Estimates, from a fitted model

For each compound: ML-estimated total thermal conductivity [W/(cm K)]; ML-estimated bulk modulus [GPa]
BiGdO3 | 0.0147, 86
trigonal Gd2Se0.85Bi0.15O2 (P-3m1) | 0.0313, 102
YNdGe2O7 | 0.0256, 130
W6LaSe8 | 0.0149, 76
In4PdCa | 0.376, 63
Sn5Cu3P6 | 0.152, 71
InP0.91Sb0.09 | 0.152, 66
AgCsI2 | 0.00262, 13.6